Estimates, from a fitted model

# ML-estimated Debye temperature [K]; ML-estimated atomic volume [Å³]; ML-estimated Vickers hardness H_V [HV]; ML-estimated room-temperature thermal conductivity [W/(m K)]
Sc5Si6Pt4: 390 16.29 850 4.51
TaGeAs (P4/nmm, tetragonal): 390 16.74 588 9.5
ZnLaRu2Sb2: 280 20.7 485 6.2
Cs3Cr9S9O7: 310 17.88 525 2.18
ZrTiTa: 180 19.69 298 14.8
ZnPd5S: 280 14.90 246 28.1
SrMnCo1.86Si: 310 17.38 616 6.0
EuI3 (Cmcm, orthorhombic): 120 39.5 76 0.95